## HgxCd1−xSe (x = 0.1875)/In0.5625Al0.4375As0.875Sb0.125 on GaSb(001)
ML-HSE06+SOC results
remark: this method failed a lab check
ΔEv (Hg0.1875Cd0.8125Se relative to In0.5625Al0.4375As0.875Sb0.125): -0.7 eV

## monoclinic BiO2 (100) covered by tetragonal CuGaSe2 (110)
ML-r2SCAN+rVV10 results
remark: this method failed a lab check
work of separation per unit area: 0.7 J/m^2

## a-Ta0.55Se0.29Te0.16
ML-r2SCAN+rVV10 results
remark: a learned potential made the glass
E: 70 GPa

## Al2Se3 (aluminum selenide) in Cc, monoclinic, cobalt substitutional on aluminum (Co_Al)
ML-r2SCAN with HSE06 band edges results
remark: further charges may be stable
(+/0) CTL above the VBM: 0.1 eV

## ZnO/MgxZn1−xO (x = 0.0625) on GaN(0001)
ML-HSE06+SOC results
remark: this method failed a lab check
ΔEc (Mg0.0625Zn0.9375O relative to ZnO): 0.1 eV

## BeZrN2 (beryllium zirconium nitride) in Cm, monoclinic, (20-1) surface plane
ML-r²SCAN results
E_vac − E_VBM: 5.1 eV

## Re3Ba5O15Cl in P63cm, hexagonal, (11-21) surface plane
ML-r²SCAN results
surface energy: 0.4 J/m^2

## GdB6/AlAs (001) contact
ML-r²SCAN results
interface energy: 0.9 J/m^2